# Predictions of a model fitted to DFT for materials that may not exist (not simulated directly)

- amorphous SiO2/HfO2 with an oxide layer of 75% P and 25% W: ML-r²SCAN (remark: a learned potential made the glass; this method failed a lab check; the HfO2 is largely crystalline) threshold shift -0.462 V
- a-SiO2/a-HfO2 heterostructure with a ternary oxide interlayer of 50 cation% Ac and 50 cation% Zr: ML-r²SCAN (remark: a learned potential made the glass; this method failed a lab check; the HfO2 is largely crystalline) threshold shift -0.408 V
- a-SiO2/a-HfO2 heterostructure with a ternary oxide interlayer of 75 cation% Cs and 25 cation% V: ML-r²SCAN (remark: a learned potential made the glass; this method failed a lab check; the HfO2 is largely crystalline) threshold shift -1.718 V
- a-SiO2/a-HfO2 heterostructure with a ternary oxide interlayer of 75 cation% Ho and 25 cation% Cs: ML-r²SCAN (remark: a learned potential made the glass; this method failed a lab check; the HfO2 is largely crystalline) threshold shift -0.700 V
- amorphous SiO2/HfO2 with an oxide layer of 75% Tb and 25% Eu: ML-r²SCAN (remark: a learned potential made the glass; this method failed a lab check; the HfO2 is largely crystalline) threshold shift -0.424 V
- amorphous SiO2/HfO2 with an oxide layer of 75% Ac and 25% P: ML-r²SCAN (remark: a learned potential made the glass; this method failed a lab check; the HfO2 is largely crystalline) threshold shift -0.564 V
- a-SiO2/a-HfO2 heterostructure with a ternary oxide interlayer of 50 cation% V and 50 cation% Sr: ML-r²SCAN (remark: a learned potential made the glass; this method failed a lab check; the HfO2 is largely crystalline) threshold shift -0.637 V
- a-SiO2/a-HfO2 heterostructure with a ternary oxide interlayer of 75 cation% Yb and 25 cation% Sc: ML-r²SCAN (remark: a learned potential made the glass; this method failed a lab check; the HfO2 is largely crystalline) threshold shift -0.225 V
- a-SiO2/a-HfO2 heterostructure with a ternary oxide interlayer of 50 cation% Ag and 50 cation% P: ML-r²SCAN (remark: a learned potential made the glass; this method failed a lab check; the HfO2 is largely crystalline) threshold shift -0.855 V
- a-SiO2/a-HfO2 heterostructure with a ternary oxide interlayer of 50 cation% Ga and 50 cation% Ra: ML-r²SCAN (remark: a learned potential made the glass; this method failed a lab check; the HfO2 is largely crystalline) threshold shift -0.662 V
- a-SiO2/a-HfO2 heterostructure with a ternary oxide interlayer of 75 cation% V and 25 cation% In: ML-r²SCAN (remark: a learned potential made the glass; this method failed a lab check; the HfO2 is largely crystalline) threshold shift -0.179 V
- a-SiO2/a-HfO2 heterostructure with a ternary oxide interlayer of 75 cation% Gd and 25 cation% Lu: ML-r²SCAN (remark: a learned potential made the glass; this method failed a lab check; the HfO2 is largely crystalline) threshold shift -0.395 V